Estimated by a model fitted to DFT

crystal, functional, remark, work of separation [J/m²]
InP (110) [F-43m]/Cs2PtCl6 (110) [Fm-3m] interface, estimated r2SCAN+rVV10, -, 0.25
TiSe2 (0001) [P-3m1]/IrGe (001) [Pnma] interface, estimated r2SCAN+rVV10, -, 0.78
PtGe2 (010) [Pnnm]/CaMg2As2 (10-11) [P-3m1] interface, estimated r2SCAN+rVV10, this method failed a lab check: work of separation, 0.91
Co (111) [Fm-3m]/IrGe (101) [Pnma] interface, estimated r2SCAN+rVV10, -, 3.66
Ru5Si3 (010) [Pbam]/Hf3Ge (110) [P42/n] interface, estimated r2SCAN+rVV10, -, 5.28
ErMg (111) [Pm-3m]/ThSe2 (100) [Pnma] interface, estimated r2SCAN+rVV10, this method failed a lab check: work of separation, 2.02
Cmcm YGe(001) on Fm-3m Li2S(110), estimated r2SCAN+rVV10, this method failed a lab check: work of separation, 0.95
Y3Ge5 (011) [Fdd2]/Al2O3 (11-23) [R-3c] interface, estimated r2SCAN+rVV10, this method failed a lab check: work of separation, 1.65
Au (111) [Fm-3m]/NbP (001) [I41md] interface, estimated r2SCAN+rVV10, -, 3.53
C2/m Ni3Sn4(001) on P4/nmm LaSF(101), estimated r2SCAN+rVV10, this method failed a lab check: work of separation, 0.87
CuAu3 (111) [Pm-3m]/SrN2O6 (111) [Pa-3] interface, estimated r2SCAN+rVV10, this method failed a lab check: work of separation, 0.33
Im-3m Cr(110) on R-3m Y2C(10-14), estimated r2SCAN+rVV10, -, 2.44
ThIr5 (10-10) [P6/mmm]/Nb3Pt (110) [Pm-3n] interface, estimated r2SCAN+rVV10, -, 5.36
Al (100) [Fm-3m]/LiC (101) [Immm] interface, estimated r2SCAN+rVV10, this method failed a lab check: work of separation, 0.42
Y2BiO2 (101) [I4/mmm]/NbTe2 (10-1) [C2/m] interface, estimated r2SCAN+rVV10, -, 1
TiAl (001) [P4/mmm]/Ca4Al6O13 (100) [I-43m] interface, estimated r2SCAN+rVV10, this method failed a lab check: work of separation, 2.01
Ni3Si (111) [Pm-3m]/Pt (111) [Fm-3m] interface, estimated r2SCAN+rVV10, -, 4.21
Co (10-10) [P63/mmc]/YCu5 (10-10) [P6/mmm] interface, estimated r2SCAN+rVV10, -, 3.63
I4/mmm TiH2(101) on P63mc ZnO(10-10), estimated r2SCAN+rVV10, this method failed a lab check: work of separation, 2.19
Fdd2 Ag2O3(010) on Fd-3m C(110), estimated r2SCAN+rVV10, -, 4.12
NiAl (110) bonded to Ta-terminated ε-TaN-structured TaN (0001), estimated r2SCAN+rVV10, "this method has passed no lab check, and failed one on pairs that react", 4.99
Pd(111) on Al2SiO5(101) (andalusite structure), estimated r2SCAN+rVV10, this method failed a lab check: a work of adhesion's change between two substrates, 0.9
Ibam V6Si5(010) on Pm-3m YMg(100), estimated r2SCAN+rVV10, -, 3.11
CaF2 (110) [Fm-3m]/K2S (110) [Fm-3m] interface, estimated r2SCAN+rVV10, -, 0.79